Rough figures, taken from calculations and perturbed at random.

The approximate DFT-r2SCAN value of the interfacial segregation energy relative to bulk Si0.5Ge0.5 for Be in place of Ge or Si at the interface of Si0.5Ge0.5 on Si(110) (0.6×10¹⁴ per cm²) (remark: the alloy is an ordered stand-in) is 0.01 eV.
[approximate DFT-r2SCAN] The ΔE_seg (bulk Si → interface) for interstitial Br at the Si0.75Ge0.25/Si(110) interface (at a coverage of 0.6 × 10¹⁴ atoms cm⁻²) (remark: another sort of site lies lower; the alloy is an ordered stand-in) is -0.22 eV.
For the ΔE_seg (bulk Si → interface) of Zn_Ge or Zn_Si at the Si0.75Ge0.25/Si(110) interface (at a coverage of 1.19 × 10¹⁴ atoms cm⁻²) (remark: the alloy is an ordered stand-in), approximate DFT-HSE06 yields -0.27 eV.
For Se in place of Ge or Si at the interface of Si0.5Ge0.5 on Si(110) (1.19×10¹⁴ per cm²) (remark: the alloy is an ordered stand-in), the ΔE_seg (bulk Si → interface) at the approximate DFT-HSE06 level of theory is -0.15 eV.
The interfacial segregation energy relative to bulk In0.25Ga0.75N obtained with approximate DFT-HSE06 for B substituting for Ga or In at the In0.25Ga0.75N/GaN(0001) interface (at a coverage of 2.85 × 10¹⁴ atoms cm⁻²) is about -0.03 eV.
The entry for Na as an interstitial at the interface of Ge on Si(110) (1.59×10¹⁴ per cm²) records the approximate DFT-HSE06 ΔE_seg (bulk Ge → interface) as 0.1 eV.
We consider Al in place of Ge or Si at the interface of Si0.5Ge0.5 on Si(110) (1.19×10¹⁴ per cm²) (remark: the alloy is an ordered stand-in), for which the approximate DFT-HSE06 ΔE_seg (bulk Si → interface) is about -0.34 eV.
Within approximate DFT-r2SCAN, the interfacial segregation energy relative to bulk GaP for Br as an interstitial at the interface of GaP on Si(001) (1.69×10¹⁴ per cm²) comes to about -0.41 eV.
The entry for Si in place of Ga or In at the interface of In0.5Ga0.5P on GaAs(001) (1.56×10¹⁴ per cm²) records the approximate DFT-r2SCAN interfacial segregation energy relative to bulk In0.5Ga0.5P as about 0.2 eV.
Within approximate DFT-HSE06, the interfacial segregation energy relative to bulk GaN for Fe substituting for Al or Ga at the Al0.25Ga0.75N/GaN(0001) interface (at a coverage of 2.85 × 10¹⁴ atoms cm⁻²) comes to about -0.07 eV.
Question: For magnesium occupying Ge or Si lattice sites at the interface of germanium on (110)-oriented silicon (at a coverage of 1.59 × 10¹⁴ atoms cm⁻²), what is the ΔE_seg (bulk Ge → interface) in approximate DFT-r2SCAN? Answer: 0.14 eV.
In this work, the ΔE_seg (bulk Si → interface) for Ga_Ge or Ga_Si at the Si0.75Ge0.25/Si(110) interface (at a coverage of 0.6 × 10¹⁴ atoms cm⁻²) (remark: the alloy is an ordered stand-in) at the approximate DFT-r2SCAN level is about -0.1 eV.
For the interfacial segregation energy relative to bulk Si0.25Ge0.75 of Se_Ge or Se_Si at the Ge/Si0.25Ge0.75(001) heterointerface (at a coverage of 0.79 × 10¹⁴ atoms cm⁻²) (remark: the alloy is an ordered stand-in), approximate DFT-r2SCAN yields 0.0 eV.
At the approximate DFT-r2SCAN level, the interfacial segregation energy relative to bulk AlN for Bi_N at the AlN/GaN(0001) interface (at a coverage of 0.71 × 10¹⁴ atoms cm⁻²) is -1.77 eV.
Entry for Ga_Ge or Ga_Si at the Si0.5Ge0.5/Si(001) interface (at a coverage of 1.69 × 10¹⁴ atoms cm⁻²) (remark: the alloy is an ordered stand-in): approximate DFT-r2SCAN interfacial segregation energy relative to bulk Si0.5Ge0.5 = 0.1 eV.
For substitutional Pb on the Si site at the GaP/Si(001) interface (at a coverage of 0.84 × 10¹⁴ atoms cm⁻²), the approximate DFT-r2SCAN ΔE_seg (bulk Si → interface) is about -0.10 eV.
Estimated interfacial segregation energy relative to bulk In0.5Ga0.5As for Sb_As at the In0.5Al0.5As/In0.5Ga0.5As(001) interface (at a coverage of 1.44 × 10¹⁴ atoms cm⁻²) (approximate DFT-r2SCAN): 0.04 eV.
This section concerns In substituting for Al or Ga at the Al0.5Ga0.5As/GaAs(001) interface (at a coverage of 0.78 × 10¹⁴ atoms cm⁻²), whose interfacial segregation energy relative to bulk GaAs in approximate DFT-r2SCAN is -0.01 eV.
